Surrogate-model predictions

Formula  Symmetry  System  Functional  Remark  Result
zircon-type ZrSiO4  -  (Sn_Si–Ta_Zr) defect complex  ML-HSE06 hybrid DFT  shallow levels aren't counted  transition level ε(2−/−) measured down from the CBM 0.76 eV
α-Al2O3  R-3c  (N_O–K_i) defect complex  ML-predicted HSE06 hybrid DFT  shallow levels aren't counted  transition level ε(3+/4+) measured down from the CBM 7.5 eV
monoclinic ZrO2  P2_1/c  (As_Zr–Y_Zr) defect complex  surrogate HSE06 hybrid DFT  shallow levels aren't counted  transition level ε(0/+) measured down from the CBM 4.68 eV
HfO2  Pca21  Cu on Hf's site next to interstitial Cu  ML-estimated HSE06 hybrid DFT  shallow levels aren't counted  transition level ε(0/+) measured down from the CBM 4.84 eV
3C-SiC  F-43m  (Mn_Si–V_C) defect complex  surrogate HSE06 hybrid DFT  shallow levels aren't counted  transition level ε(−/0) measured down from the CBM 0.35 eV
2H-AlN  -  (Br_N–Mg_Al) defect complex  ML-estimated HSE06 hybrid DFT  shallow levels aren't counted  transition level ε(−/+) measured down from the CBM 0.73 eV
cubic Y2O3  Ia-3  (Zn_Y–H_i) defect complex  estimated HSE06 hybrid DFT  shallow levels aren't counted  transition level ε(0/+) measured down from the CBM 4.86 eV
zinc-blende GaAs  -  (Mn_Ga–O_As) defect complex  ML-predicted HSE06 hybrid DFT  shallow levels aren't counted  transition level ε(2−/−) measured down from the CBM 0.07 eV
β-Si3N4  P6_3/m  (Si_N–Li_i) defect complex  ML-predicted HSE06 hybrid DFT  shallow levels aren't counted  transition level ε(0/2+) measured down from the CBM 3.38 eV
cubic BN  -  (B_i–F_i) defect complex  surrogate HSE06 hybrid DFT  shallow levels aren't counted  transition level ε(0/+) measured down from the CBM 4.88 eV
ordered Hf0.5Zr0.5O2  Pc  (La_Hf–Ti_Zr) defect complex, an ordered alloy  surrogate HSE06 hybrid DFT  shallow levels aren't counted  transition level ε(0/+) measured down from the CBM 4.89 eV
rutile SnO2  P42/mnm  Si on Sn's site next to Ta on Sn's site  estimated HSE06 hybrid DFT  shallow levels aren't counted  transition level ε(+/2+) measured down from the CBM 2.63 eV
diamond cubic Si  -  (Co_i–Co_i) defect complex  ML-estimated HSE06 hybrid DFT  shallow levels aren't counted  transition level ε(0/+) measured down from the CBM 0.37 eV
zinc-blende CdTe  F-43m  (Be_Cd–F_Te) defect complex  surrogate HSE06 hybrid DFT  shallow levels aren't counted  transition level ε(−/+) measured down from the CBM 0.05 eV
rhombohedral LaAlO3  R-3c  (B_Al–Nb_Al) defect complex  ML-HSE06 hybrid DFT  shallow levels aren't counted  transition level ε(2+/3+) measured down from the CBM 5.08 eV
Ge-I  -  (Sb_Ge–Li_i) defect complex  ML-HSE06 hybrid DFT  shallow levels aren't counted  transition level ε(0/2+) measured down from the CBM 0.11 eV
B4 ZnO  -  (Sn_Zn–Cu_i) defect complex  estimated HSE06 hybrid DFT  shallow levels aren't counted  transition level ε(+/3+) measured down from the CBM 0.68 eV
B3 AlAs  -  (Na_Al–Cl_i) defect complex  ML-predicted HSE06 hybrid DFT  shallow levels aren't counted  transition level ε(3−/−) measured down from the CBM 0.12 eV
tetragonal SrTiO3  I4/mcm  Se on O's site next to Y on Ti's site  ML-estimated HSE06 hybrid DFT  shallow levels aren't counted  transition level ε(3+/5+) measured down from the CBM 2.68 eV
zinc-blende ZnS  F-43m  C on Zn's site next to interstitial K  surrogate HSE06 hybrid DFT  shallow levels aren't counted  transition level ε(+/3+) measured down from the CBM 2.31 eV
cubic diamond (C)  -  (Be_C–Pt_C) defect complex  ML-estimated HSE06 hybrid DFT  shallow levels aren't counted  transition level ε(−/0) measured down from the CBM 2.25 eV
Si2N2O  Cmc21  Te on O's site next to a vacancy of O  ML-predicted HSE06 hybrid DFT  shallow levels aren't counted  transition level ε(2+/3+) measured down from the CBM 6.51 eV
bixbyite In2O3  Ia-3  C on O's site next to interstitial Na  surrogate HSE06 hybrid DFT  shallow levels aren't counted  transition level ε(3+/5+) measured down from the CBM 0.71 eV
A-La2O3  -  (B_La–In_La) defect complex  ML-estimated HSE06 hybrid DFT  shallow levels aren't counted  transition level ε(2−/0) measured down from the CBM 0.75 eV
cubic BAs  F-43m  N on As's site next to Se on As's site  ML-predicted HSE06 hybrid DFT  shallow levels aren't counted  transition level ε(−/0) measured down from the CBM 0.01 eV
CuAu-I ordered In0.5Ga0.5As  -  (V_In–Fe_i) defect complex, an ordered alloy  estimated HSE06 hybrid DFT  shallow levels aren't counted  transition level ε(−/0) measured down from the CBM 0.51 eV
β-Ga2O3  -  Ga-site Sb neighboring an interstitial vanadium atom  ML-predicted HSE06 hybrid DFT  shallow levels aren't counted  transition level ε(4+/5+) measured down from the CBM 2.72 eV